Compound, Space group, Method, Result
BaCdSnTe3, P21/m, ML-HSE, electronic permittivity 8.7
CsCaF₃, "Pm-3m, No. 221", ML-HSE, electronic permittivity 2.20
Ba₃Ca₃Ti₄H₂O₁₅, "Cm, No. 8", ML-HSE, electronic permittivity 4.08
LaLuPb₂Te₆, "R3, No. 146", ML-r²SCAN, electronic permittivity by r2SCAN 13.5
Sr3Ni4B2O12, Pbcn, ML-r2SCANh, electronic permittivity 4.70
Zr₄Ti₃Si₉O₃₂, "P2, No. 3", ML-HSE, electronic permittivity 3.27
FeS₂, "R3m, No. 160", ML-HSE06+D3, electronic permittivity 13.5
Lu₂HfZrO₆F₂, "P2₁/c, No. 14", ML-HSE, electronic permittivity 3.64
Ba₂InGaO₅, "Imma, No. 74", ML-HSE, electronic permittivity 3.74
Ba₃Si₂O₇, "I4/mmm, No. 139", ML-HSE, electronic permittivity 3.71
PbTc2O6, C2/c, ML-r²SCAN, electronic permittivity by r2SCAN 8.9
BaMnF4, I4/mcm, ML-r2SCAN+U and HSE06, electronic permittivity 2.21
Ca₂TiMoO₆, "P4₃22, No. 95", ML-r2SCAN+U and HSE06, electronic permittivity 5.88
MgYF₅, "Immm, No. 71", ML-r²SCAN, electronic permittivity by r2SCAN 2.00
Ca₂Ac₃La₃O₁₂, "F23, No. 196", ML-r2SCAN+U and HSE06, electronic permittivity 3.82
TeMo2Se3O14, P321, ML-HSE, electronic permittivity 3.76